Estimates for ideal, clean interfaces

estimated r2SCAN+rVV10 run on AgCl(110) (Fm-3m)/SnO₂(110) (P4₂/mnm) interface finished: work of separation W_sep = 1 J/m²
estimated r2SCAN+rVV10 run on Pm-3m LaMg(110) on C2/m Ni3Sn4(100) finished: work of separation W_sep = 2.8 J/m²
estimated r2SCAN+rVV10 run on P-3m1 SiTe2(0001) on Fm-3m Cs2GeF6(111) (remark: this method failed a lab check: work of separation) finished: work of separation W_sep = 0.2 J/m²
estimated r2SCAN+rVV10 run on Ba(110)–orthorhombic perovskite-type CaSnO₃(001) interface (remark: this method failed a lab check: a work of adhesion's change between two substrates) finished: work of separation W_sep = 2.5 J/m²
estimated r2SCAN+rVV10 run on Al(110) (Fm-3m)/TaAs₂(10-1) (C2/m) interface finished: work of separation W_sep = 1.5 J/m²
estimated r2SCAN+rVV10 run on MnIr(112) (P4/mmm)/Ti₅Si₃(10-10) (P6₃/mcm) interface finished: work of separation W_sep = 4.8 J/m²
estimated r2SCAN+rVV10 run on Na(110)–scheelite-type LiYF₄(112) interface (remark: this method failed a lab check: a work of adhesion's change between two substrates) finished: work of separation W_sep = 0.4 J/m²
estimated r2SCAN+rVV10 run on NiF₂(100) (P4₂/mnm)/HfS₂(0001) (P-3m1) interface finished: work of separation W_sep = 0.3 J/m²